Estimates for ideal, clean interfaces

Formula & Method & Remark & Result \\
\hline
Rh(001) on top of CoSi$_{2}$(111) & estimated r2SCAN+rVV10 & this method has passed no lab check, and failed one on pairs that react & interface separation energy 4.86 J m-2 \\
Co$_{2}$Si(001) (Pnma) with a NbTe$_{2}$(20$\bar{1}$) (C2/m) overlayer & estimated r2SCAN+rVV10 & - & work of separation per unit area 1.29 J m-2 \\
NdSb(100) (Fm$\bar{3}$m) with a Zr$_{2}$Ni(211) (I4/mcm) overlayer & estimated r2SCAN+rVV10 & - & work of separation per unit area 2.1 J m-2 \\
I4/mmm In(110) on P-3m1 Sc2C(01-11) & estimated r2SCAN+rVV10 & - & work of separation per unit area 1.88 J m-2 \\
SrCN$_{2}$(11$\bar{2}$0) (R$\bar{3}$m) with a TmMg(100) (Pm$\bar{3}$m) overlayer & estimated r2SCAN+rVV10 & this method failed a lab check: work of separation & work of separation per unit area 1.18 J m-2 \\
AlPO$_{4}$(10$\bar{1}$0) (P3$_{1}$21) with a CrB$_{4}$(001) (Pnnm) overlayer & estimated r2SCAN+rVV10 & this method failed a lab check: work of separation & work of separation per unit area 1.01 J m-2 \\
Bi$_{3}$Se$_{4}$(0001) (R$\bar{3}$m) with a SrAg$_{5}$(0001) (P6/mmm) overlayer & estimated r2SCAN+rVV10 & - & work of separation per unit area 1.12 J m-2 \\
P-421c Pd4Se(100) on P-31m BaSb2O6(10-12) & estimated r2SCAN+rVV10 & this method failed a lab check: work of separation & work of separation per unit area 1.63 J m-2 \\
Pt(111) on Mo-ended SrMoO3(001) (cubic perovskite structure) & estimated r2SCAN+rVV10 & this method has passed no lab check, and failed one on pairs that react & interface separation energy 2.43 J m-2 \\
GeSe(001) (Pnma) with a TbHg(110) (Pm$\bar{3}$m) overlayer & estimated r2SCAN+rVV10 & this method failed a lab check: work of separation & work of separation per unit area 1.76 J m-2 \\
Re(0001) (P6$_{3}$/mmc) with a LaRu$_{2}$(100) (Fd$\bar{3}$m) overlayer & estimated r2SCAN+rVV10 & - & work of separation per unit area 3.84 J m-2 \\
Pbcn Rh2S3(100) on I4/m Ba2CaWO6(001) & estimated r2SCAN+rVV10 & - & work of separation per unit area 1.2 J m-2 \\
P63/mmc Ta2AlC(0001) on Pm-3m HoHg(110) & estimated r2SCAN+rVV10 & - & work of separation per unit area 3.3 J m-2 \\
Pm-3m ScRh3(110) on I4/mcm Ni2B(101) & estimated r2SCAN+rVV10 & - & work of separation per unit area 4.43 J m-2 \\
CeO$_{2}$(110) (Fm$\bar{3}$m) with a BaTiO$_{3}$(100) (P4mm) overlayer & estimated r2SCAN+rVV10 & - & work of separation per unit area 1.83 J m-2 \\
Ag(111) (Fm$\bar{3}$m) with an Ir$_{3}$Si$_{4}$(100) (Pnma) overlayer & estimated r2SCAN+rVV10 & - & work of separation per unit area 2.22 J m-2 \\
SmRh(111) (Pm$\bar{3}$m) with an InTe(100) (Fm$\bar{3}$m) overlayer & estimated r2SCAN+rVV10 & - & work of separation per unit area 1.99 J m-2 \\
P-6m2 MoP(10-11) on F-43m YNiSb(110) & estimated r2SCAN+rVV10 & this method failed a lab check: work of separation & work of separation per unit area 2.66 J m-2 \\
GeTe(111) (Fm$\bar{3}$m) with a Bi$_{2}$Ru$_{2}$O$_{7}$(111) (Fd$\bar{3}$m) overlayer & estimated r2SCAN+rVV10 & this method failed a lab check: work of separation & work of separation per unit area 1.08 J m-2 \\
Sb(0001) on SrO(110) (rock salt structure) & estimated r2SCAN+rVV10 & this method failed a lab check: a work of adhesion's change between two substrates & interface separation energy 0.72 J m-2 \\
Pm-3m YAg(111) on Cmcm Hf3AlN(010) & estimated r2SCAN+rVV10 & - & work of separation per unit area 3.06 J m-2 \\
GaSb(100) (F$\bar{4}$3m) with an Ac(100) (Fm$\bar{3}$m) overlayer & estimated r2SCAN+rVV10 & this method failed a lab check: work of separation & work of separation per unit area 2.21 J m-2 \\
YOF(0001) (R$\bar{3}$m) with a TiTc(111) (Pm$\bar{3}$m) overlayer & estimated r2SCAN+rVV10 & this method failed a lab check: work of separation & work of separation per unit area 0.74 J m-2 \\
I4mm Pb2ZrTiO6(100) [perovskite (110)] on I4/mmm PbF4(001) & estimated r2SCAN+rVV10 & - & work of separation per unit area 1.22 J m-2 \\